formula, functional, remark, work of separation (WoS) [J m⁻²]
Pm-3m Ti3AlC(100) grown on F-43m BP(110), ML-r²SCAN+rVV10, this method failed a lab check, 2.81
P63mc CdS(0001)A on I4/mmm Mn3Ga(001), ML-r²SCAN+rVV10, this method failed a lab check, 2.09
P4/ncc Sr3SiO5(101) grown on R-3m NaLuS2(10-14), ML-r²SCAN+rVV10, this method failed a lab check, 1.07
P6/mmm Li3N(10-10) on F-43m ZnS(110), ML-r²SCAN+rVV10, this method failed a lab check, 0.94
I213 Hg3S2Cl2(100) grown on Fm-3m Pb(111), ML-r²SCAN+rVV10, this method failed a lab check, 0.80
Fm-3m Pt(111) grown on P41212 Ti5Si4(001), ML-r²SCAN+rVV10, this method failed a lab check, 5.19
Im-3m Li(110) grown on P42/mnm GeO2(110), ML-r²SCAN+rVV10, this method failed a lab check, 2.69
"R-3m Sr3V2O8(01-12) grown on Pm-3m MgPd(110), fit 4", ML-r²SCAN+rVV10, this method failed a lab check, 1.11
Pm-3m ScAl3(110) on Fddd Sc2S3(001), ML-r²SCAN+rVV10, this method failed a lab check, 1.32
Fm-3m KCl(100) grown on Pnma ZrPtGe(001), ML-r²SCAN+rVV10, this method failed a lab check, 0.62
P63/mmc BaNiO3(10-10) grown on R-3m Ca2AsI(0001), ML-r²SCAN+rVV10, this method failed a lab check, 0.17
Pbam Bi2Al4O9(100) grown on F-43m TbNiSb(110), ML-r²SCAN+rVV10, this method failed a lab check, 1.38
P-4m2 Ga2AsP(100) [zincblende (110)] grown on I-42m Ag2ZnSnS4(110), ML-r²SCAN+rVV10, this method failed a lab check, 1.06
F-43m BN(100) grown on Pnma CaSnO3(010), ML-r²SCAN+rVV10, this method failed a lab check, 3.16
Fm-3m NaCl(100) grown on Pm-3m FeCo(110), ML-r²SCAN+rVV10, this method failed a lab check, 0.54
Pm-3m CuAu3(100) grown on Fm-3m LaSb(100), ML-r²SCAN+rVV10, this method failed a lab check, 1.88
"Pa-3 PtAs2(100) grown on Fm-3m Mg2Si(110), fit 2", ML-r²SCAN+rVV10, this method failed a lab check, 1.65
P4/mbm Hf3Ge2(100) grown on Fm-3m TiC(100), ML-r²SCAN+rVV10, this method failed a lab check, 2.91
Fm-3m ScB12(111) grown on F-43m BN(100), ML-r²SCAN+rVV10, this method failed a lab check, 4.76
"I4/mmm Gd2BiO2(001) on Fd-3m C(100), fit 2", ML-r²SCAN+rVV10, this method failed a lab check, 3.82
R-3m CdCl2(0001) grown on Pbca PdS2(001), ML-r²SCAN+rVV10, this method failed a lab check, 0.26
Pm-3m ZrRu(110) grown on P63/mmc PtSb(10-10), ML-r²SCAN+rVV10, this method failed a lab check, 2.69
Fd-3m Bi2Ir2O7(111) grown on P63mc ZnO(11-20), ML-r²SCAN+rVV10, this method failed a lab check, 1.41
"Fm-3m Mg2Ge(110) grown on I41/amd ZrSiO4(110), fit 2", ML-r²SCAN+rVV10, this method failed a lab check, 1.03